compound & symmetry & theory & remark & result \\
\hline
Cu(111) on BAs(110) (zinc blende structure) & - & ML-r²SCAN+rVV10 & this method failed a lab check & interfacial work of separation 2.1 J/m² \\
a-Ge$_{0.11}$As$_{0.24}$Te$_{0.1}$Se$_{0.55}$ & - & ML-r²SCAN+D3 & a learned potential made the glass & E$_{form}$ -0.1 eV per atom \\
FeInMg & Amm2 & ML-r²SCAN, from the Fermi surface & - & average unscreened plasma frequency 2.9 eV \\
monolayer BiOCl on Tl(10-10) & - & ML-r²SCAN+rVV10 with HSE06 band edges & this method failed a lab check & Schottky barrier to the conduction band -0.4 eV \\